Approximate values from a learned model for possibly hypothetical materials (not first-principles results).

| Crystal | Space group | Case | Method | Remark | Result |
|---|---|---|---|---|---|
| CNb2Sb2 | R-3m | - | ML-r²SCAN+rVV10 | - | predicted E_g 0.00 eV |
| cerium zirconate | C2 | - | ML-r²SCAN+U | - | E_f -3.80 eV per atom |
| I4O14SrV2 | P-1 | - | ML-r²SCAN+U and HSE06 | - | ε_∞ 3.89 |
| amorphous La0.5Si0.5O1.5N0.17 on 4H-SiC | - | - | ML-r²SCAN with hybrid band edges | a learned potential made the glass; this method failed a lab check | conduction band discontinuity (insulator relative to the semiconductor) 1.63 eV |
| Br2Cu2O | Fddd | - | ML-r²SCAN and HSE06 | - | ε_∞ 4.44 |
| Pb4Sn2Ta2O13 | P1 | - | ML-r2SCAN meta-GGA | - | hole mass 1.75 m_e |
| Al26C40H34 glass (at.%, 1.793 g/cc) | - | - | ML-r²SCAN+rVV10 | a learned potential made the glass | ΔE_form 0.03 eV per atom |
| Sr3ZnSi | P21/m | (10-3) surface | ML-r2SCAN meta-GGA | - | work function φ 2.66 eV |
| indium phosphide/InAlAs (50% In) interface, pseudomorphic on InAs0.8125P0.1875(001) | - | - | ML-HSE06 + SOC | this method failed a lab check | valence band offset ΔE_v (positive if lower in the second layer) -0.15 eV |
| β-(Al0.375Ga0.625)2O3/β-Al0.25In0.5Ga1.25O3 interface, pseudomorphic on β-Al0.25In0.25Ga1.5O3(010) | - | - | an ML model of a dielectric-dependent hybrid + SOC | this method failed a lab check | valence band offset ΔE_v (positive if lower in the second layer) -0.09 eV |
| Pt7Cu deposited on aluminum nitride (0001) | - | - | ML-r²SCAN with HSE06 band edges | this method failed a lab check | n-SBH 3.44 eV |
| amorphous Hf58Zr30Ta12 oxide | - | - | ML-r²SCAN+rVV10 | a learned potential made the glass | E 141 GPa |